Estimated by a model fitted to DFT

tetragonal MnIr (112) deposited on orthorhombic Sr2Ge (100) / ML-estimated r2SCAN+rVV10 (remark: this method failed a lab check: work of separation) / work of separation 2.09 J/m²
cubic YH2 (111) deposited on cubic Rb2S (111) / ML-estimated r2SCAN+rVV10 (remark: this method failed a lab check: work of separation) / work of separation 0.25 J/m²
cubic V3Ge (100) deposited on rock-salt PaAs (100) / ML-estimated r2SCAN+rVV10 / work of separation 2.65 J/m²
monoclinic HfTe3 (001) deposited on C49 ZrSi2 (001) / ML-estimated r2SCAN+rVV10 / work of separation 0.77 J/m²
cubic CuI (110) deposited on trigonal SrMg2Bi2 (0001) / ML-estimated r2SCAN+rVV10 / work of separation 0.49 J/m²
Pm-3m Ti3AlC(111) on P4/mmm NbRu(111) / ML-estimated r2SCAN+rVV10 / work of separation 4.74 J/m²
hexagonal HfB2 (10-11) deposited on cubic CoAl (110) / ML-estimated r2SCAN+rVV10 / work of separation 4.13 J/m²
rhombohedral KErS2 (10-14) deposited on rhombohedral InF3 (0001) / ML-estimated r2SCAN+rVV10 / work of separation 0.76 J/m²